Surrogate-model predictions

Within estimated r2SCAN+rVV10, an orthorhombic Fe3Al2Si4(010)/rock-salt KI(110) stack (remark: this method failed a lab check: work of separation) is found to have a work of separation W_sep of 0.47 J m-2.

Within estimated r2SCAN+rVV10, a PbFCl-type NdOCl(001)/cubic GaP(111)A stack is found to have a work of separation W_sep of 0.31 J m-2.

Within estimated r2SCAN+rVV10, an α-MoGe2(100)/orthorhombic Ca3VN3(010) stack (remark: this method failed a lab check: work of separation) is found to have a work of separation W_sep of 1.16 J m-2.

a cubic Ag3PO4(110)/tetragonal BaHfN2(001) stack was studied in estimated r2SCAN+rVV10, where its work of separation W_sep equals 1.54 J m-2.

Within estimated r2SCAN+rVV10, a fcc Cu(111)/tetragonal HfH2(101) stack is found to have a work of separation W_sep of 2.61 J m-2.

Within estimated r2SCAN+rVV10, a trigonal Sc2C(0001)/hexagonal MoN(10-10) stack is found to have a work of separation W_sep of 3.84 J m-2.

a cubic YPt3(110)/cubic LuRh2(110) stack was studied in estimated r2SCAN+rVV10, where its work of separation W_sep equals 4.36 J m-2.

a film of Ga(010) on YB-terminated YB2(11−21) was studied in estimated r2SCAN+rVV10 (remark: this method has passed no lab check, and failed one on pairs that react), where its work of separation W_sep equals 1.99 J m-2.

Within estimated r2SCAN+rVV10, a hexagonal Re(10-11)/tetragonal W5Si3(100) stack is found to have a work of separation W_sep of 3.79 J m-2.

Within estimated r2SCAN+rVV10, a tetragonal Mo5Si3(110)/orthorhombic Ba2ZnBi2(010) stack (remark: this method failed a lab check: work of separation) is found to have a work of separation W_sep of 1.33 J m-2.

Within estimated r2SCAN+rVV10, a δ-NbN(100)/cubic HoTl(110) stack is found to have a work of separation W_sep of 2.03 J m-2.

P21/c Co2Al9(101) on Fm-3m Rb2TeCl6(111) was studied in estimated r2SCAN+rVV10 (remark: this method failed a lab check: work of separation), where its work of separation W_sep equals 0.95 J m-2.

an orthorhombic Ni3B(010)/orthorhombic ZnSiN2(100) stack was studied in estimated r2SCAN+rVV10 (remark: this method failed a lab check: work of separation), where its work of separation W_sep equals 2.82 J m-2.

Ca(111) on C-ended W2C(110) (ζ-Fe2N structure) was studied in estimated r2SCAN+rVV10 (remark: this method has passed no lab check, and failed one on pairs that react), where its work of separation W_sep equals 2.73 J m-2.

Within estimated r2SCAN+rVV10, a tetragonal Nb3B2(100)/hexagonal VB2(10-11) stack is found to have a work of separation W_sep of 4.13 J m-2.

a CsCl-type HoHg(100)/orthorhombic antiperovskite Ba3GeO(010) stack was studied in estimated r2SCAN+rVV10 (remark: this method failed a lab check: work of separation), where its work of separation W_sep equals 1.57 J m-2.

Within estimated r2SCAN+rVV10, a hexagonal PtSb(10-10)/hexagonal SrCuAs(10-12) stack (remark: this method failed a lab check: work of separation) is found to have a work of separation W_sep of 1.24 J m-2.

Pm-3m YMg(111) on P-6m2 MoP(0001) was studied in estimated r2SCAN+rVV10, where its work of separation W_sep equals 3.31 J m-2.

a cubic ZnAl2O4(111)/tetragonal Cu2CdSnS4(103) stack was studied in estimated r2SCAN+rVV10, where its work of separation W_sep equals 1.9 J m-2.

Within estimated r2SCAN+rVV10, a β-W(110)/hexagonal WN(10-10) stack is found to have a work of separation W_sep of 3.73 J m-2.

Pm-3m ScAl3(111) on I41/amd YPO4(110) was studied in estimated r2SCAN+rVV10 (remark: this method failed a lab check: work of separation), where its work of separation W_sep equals 1.11 J m-2.

Within estimated r2SCAN+rVV10, an AlB2-type YbSi2(10-11)/cubic AuZn(111) stack is found to have a work of separation W_sep of 1.88 J m-2.

Within estimated r2SCAN+rVV10, a L12 ScRh3(111)/trigonal MgO2H2(0001) stack (remark: this method failed a lab check: work of separation) is found to have a work of separation W_sep of 0.87 J m-2.

a fcc Ag(100)/cubic Nb3Al2C(100) stack was studied in estimated r2SCAN+rVV10, where its work of separation W_sep equals 2.44 J m-2.

V(110) on Ta-ended TaN(10−12) (tungsten carbide structure) was studied in estimated r2SCAN+rVV10 (remark: this method has passed no lab check, and failed one on pairs that react), where its work of separation W_sep equals 4.3 J m-2.

a film of NiAl(110) on Zr-terminated ZrB2(0001) was studied in estimated r2SCAN+rVV10 (remark: this method has passed no lab check, and failed one on pairs that react), where its work of separation W_sep equals 4.08 J m-2.

P4/nmm HfSiS(001) on Pnma Ni2Ge(001) was studied in estimated r2SCAN+rVV10, where its work of separation W_sep equals 1.71 J m-2.

a β-WP2(010)/cubic LuS(100) stack was studied in estimated r2SCAN+rVV10, where its work of separation W_sep equals 1.95 J m-2.

a tetragonal Ni2B(110)/trigonal SrMg2Sb2(0001) stack was studied in estimated r2SCAN+rVV10 (remark: this method failed a lab check: work of separation), where its work of separation W_sep equals 2.46 J m-2.

an orthorhombic IrSi(011)/tetragonal Zr2Si(101) stack was studied in estimated r2SCAN+rVV10, where its work of separation W_sep equals 3.92 J m-2.

C2/m Pt3Si(11-1) on I4/mcm Pt3Ge(101) was studied in estimated r2SCAN+rVV10, where its work of separation W_sep equals 3.54 J m-2.

Within estimated r2SCAN+rVV10, Pm-3m MgAu(110) on Pnma GdScO3(100) (remark: this method failed a lab check: work of separation) is found to have a work of separation W_sep of 1.31 J m-2.